CuAlS2(110) covered by PbSe(111) was studied in ML-r²SCAN+rVV10 with HSE06 band edges, where its valence-band offset (PbSe minus CuAlS2) equals 1.31 eV.
Within ML-r²SCAN+rVV10 with HSE06 band edges, rhombohedral Al2O3(11-23) covered by PbI2(0001) is found to have a valence-band offset (PbI2 minus Al2O3) of 0.48 eV.
P42/mnm FeGa3(001) on Pm-3m BaSnO3(100) was studied in ML-r²SCAN+rVV10 with HSE06 band edges, where its valence-band offset (FeGa3 minus BaSnO3) equals 2.45 eV.
Sr3GeO(010) covered by MgO(100) was studied in ML-r²SCAN+rVV10 with HSE06 band edges, where its valence-band offset (MgO minus Sr3GeO) equals -4.29 eV.
Within ML-r²SCAN+rVV10 with HSE06 band edges, BeS(110) covered by BeO(11-20) is found to have a valence-band offset (BeO minus BeS) of -2.48 eV.
MgI2(0001) covered by Li2O(111) was studied in ML-r²SCAN+rVV10 with HSE06 band edges, where its valence-band offset (Li2O minus MgI2) equals 1.69 eV.
InGaAs2(100) [zincblende (110)] covered by ZnIn2Se4(100) was studied in ML-r²SCAN+rVV10 with HSE06 band edges, where its valence-band offset (ZnIn2Se4 minus InGaAs2) equals -1.03 eV.
Within ML-r²SCAN+rVV10 with HSE06 band edges, I-43m Ca4Al6O13(100) on Fm-3m LiF(100) is found to have a valence-band offset (Ca4Al6O13 minus LiF) of 2.58 eV.
Within ML-r²SCAN+rVV10 with HSE06 band edges, TiO2(100) [P42/mnm] covered by AgGaS2(101) is found to have a valence-band offset (AgGaS2 minus TiO2) of 2.18 eV.
Within ML-r²SCAN+rVV10 with HSE06 band edges, NdOCl(001) covered by hexagonal BN(0001) (remark: 4f levels left out) is found to have a valence-band offset (BN minus NdOCl) of 1.36 eV.
Within ML-r²SCAN+rVV10 with HSE06 band edges, F-43m GaN(111)A on F-43m AlSb(110) is found to have a valence-band offset (GaN minus AlSb) of -1.69 eV.
Within ML-r²SCAN+rVV10 with HSE06 band edges, SrTiO3(100) covered by SrMg2As2(10-11), coincidence cell 2 is found to have a valence-band offset (SrMg2As2 minus SrTiO3) of 2.96 eV.